Machine-learning estimates, not calculations

ML-predicted r2SCAN+rVV10 run on Nb(111) on an Al(111) substrate finished: work of separation = 3.5 J/m²